# Surrogate-model predictions (not simulated directly)

With ML-r2SCAN meta-GGA, we obtain for In₂NH₃ (I4̄2d, tetragonal) an estimated energy band gap of 1.00 eV.
Calculations on SnZnLaOx glass (Sn:Zn:La = 50:33:17) with ML-r²SCAN+rVV10 (remark: a learned potential made the glass) yield an E of 108 GPa.
Calculations on CaYFe₂Ge₄ (Cm, monoclinic) with ML-r2SCAN meta-GGA yield a bulk modulus B0 of 76 GPa.
Calculations on La₄HoGaTe₆ (C2, monoclinic) with ML-r²SCAN+rVV10 yield a heat of formation of -1.63 eV per atom.